GaSb in #186, Ga antisite on the Sb site (Ga_Sb), in the growth that favours it most
functional: ML-r2SCAN+rVV10 with HSE06 band edges
remark: further charges may be stable
formation energy with Fermi level in mid gap: 0.54 eV

Rb3Li3In2Sb4 in #36, at 300 K
functional: ML-r2SCAN
isotopically pure lattice thermal conductivity: 1.06 W/(m K)